Learned estimates of DFT results for known or invented materials (not calculations):

ML-r²SCAN+rVV10 with HSE06 band edges predicts that the N$_\text{S}$ defect in PbRu$_3$U$_3$S$_{11}$ in P2$_1$, no. 4 (remark: further charges may be stable) has an acceptor ionization energy (0/1−) of 0.23 eV. ML-r2SCAN meta-GGA predicts that a-SiTaAlON (22.1 at.% Si, 11.2 at.% Ta, 2.9 at.% Al, 38.3 at.% O and 25.5 at.% N) (remark: a learned potential made the glass) has an estimated band gap including tail states of 2.42 eV. an ML model of a learned potential predicts that amorphous aluminum silicon calcium scandium oxide (Al$_{0.47}$Si$_{0.29}$Ca$_{0.2}$Sc$_{0.04}$O$_{1.545}$) has a mass density of 2.83 g/cm³. ML-r2SCAN meta-GGA gives amorphous Mg52B43Si5 (remark: a learned potential made the glass; the modulus is about 15% above a fully relaxed glass's) a tensile modulus of 75 GPa.